Values estimated by a neural network for known or invented materials

compound & symmetry & system & theory & remark & result \\
\hline
monoclinic Si₇Ta₆Zn₁₆ & C2/m & - & ML-r2SCAN & without LO-TO splitting & maximum zone-center phonon frequency (no LO-TO splitting) 417 1/cm \\
melt-quenched amorphous Ta₀.₄₂Zr₀.₃₁Hf₀.₂₇O₂.₂₁ & - & - & ML-r²SCAN+rVV10 & a learned potential made the glass & ΔE_form -3.39 eV/atom \\
melt-quenched amorphous Y₀.₇₈Nb₀.₁₈Al₀.₀₄O₁.₆₈ & - & - & ML-r²SCAN with HSE06's shift & a learned potential made the glass; this method failed a lab check & predicted Tauc gap 4.59 eV \\
rhombohedral ClNa₄O₁₂V₃Zn₃ & R3c & F-on-O substitution & ML-DD-RSH-CAM & further charges may be stable & acceptor level (1-/0) above E_v 5.82 eV \\
W(110) in contact with LaScO₃(010) & - & - & ML-r²SCAN+rVV10 & this method failed a lab check & work of interfacial separation per unit area 1.84 J m-2 \\
junction between LaYO₃ and Pb₀.₅Ba₀.₅TiO₃ on NdScO₃(001) & - & - & an ML model of a dielectric-dependent hybrid+SOC & this method failed a lab check & valence band lineup (first layer measured from the second layer) -0.83 eV \\
kesterite-type Cu₂GeTe₄Zn & - & Zn vacancy defect & ML-r²SCAN+rVV10 with HSE06 band edges & further charges may be stable & acceptor level (1-/0) above E_v 0.02 eV \\
trigonal Be₂Eu₂Ge₆Li₉ & P3₁12 & (112̄0) surface & ML-r2SCAN & - & specific surface energy 0.84 J m-2 \\
Bi₃Mg/amorphous Al₂O₃ gate stack & - & - & ML-r2SCAN & a learned potential made the glass & work of separation W_sep without relaxation 0.93 J m-2 \\
CeCuGa3 & I4mm & - & ML-r2SCAN & - & modulus of rigidity (G) 50 GPa \\
cubic Se₄TaTl₃ & I4̄3m & - & ML-r²SCAN+rVV10 & - & electron effective mass m* 0.94 m0 \\
monoclinic BaCr₂S₅Sn & C2/m & - & ML-r2SCAN & - & hole eff. mass 1.97 m0 \\